# Surrogate-model predictions for known or invented materials (not first-principles results)

Sr5(BO3)3F in Pnma was studied in ML-HSE06, where its estimated Eg equals 5.93 eV.

Within ML-HSE06, NbEu6O12 in No. 148 is found to have an estimated Eg of 0.05 eV.

La2Sb2O7 in P1 was studied in ML-HSE06, where its estimated Eg equals 3.12 eV.

Within ML-HSE06, Nb3SeI6Br in No. 2 is found to have an estimated Eg of 1.14 eV.

IrGaLi4O6 in No. 5 was studied in ML-HSE06, where its estimated Eg equals 1.23 eV.

Ca3GaN3 in Cmcm was studied in ML-HSEsol, where its estimated Eg equals 1.22 eV.

copper zinc silicon sulfide (Cu2ZnSiS4) in No. 82 was studied in ML-DD-RSH-CAM with spin-orbit coupling, where its estimated Eg equals 3.58 eV.

Within ML-HSE06, Hf3Ba2Se8 in No. 81 is found to have an estimated Eg of 1.66 eV.

NdLiGeO4 in No. 129 was studied in ML-HSE06 (remark: 4f levels left out), where its estimated Eg equals 5.30 eV.

CoScSb14Te24 in No. 8 was studied in ML-HSE06, where its estimated Eg equals 0.14 eV.

Within ML-G0W0 with spin-orbit coupling, Ag2CuTaS4 in Pmn21 is found to have an estimated Eg of 2.00 eV.

TbSnAtS3 in No. 12 was studied in ML-DD-RSH-CAM (remark: 4f levels left out), where its estimated Eg equals 1.55 eV.

Within ML-HSE06, KVO2(HAsO4) in P-1 is found to have an estimated Eg of 4.22 eV.

AlAc3Te6 in No. 18 was studied in ML-DD-RSH-CAM with spin-orbit coupling, where its estimated Eg equals 1.28 eV.

BaCu2Si2O7 in Pnma was studied in ML-HSE06, where its estimated Eg equals 4.15 eV.

VTl2CeRbBr9 in No. 148 was studied in ML-HSE06, where its estimated Eg equals 2.87 eV.